Crystal; Method; Result
TiN(001)/YF3(111) (β-YF3 structure); ML-r²SCAN+rVV10 with HSE06 band edges; electron barrier 2.74 eV
rhodium in copper at 550 K; ML-r2SCAN meta-GGA; free energy of segregation to grain boundaries -0.13 eV